Rough figures, taken from calculations and perturbed at random

At the approximate HSE06 hybrid DFT level, C_Si-F_C in 4H-SiC shows a (2+/3+) triple donor level above the valence band of 0.74 eV.
According to approximate HSE06 hybrid DFT, Zr on La's site next to interstitial O in hexagonal La2O3 (P-3m1) has a (-/+) transition level above the valence band of 2.33 eV.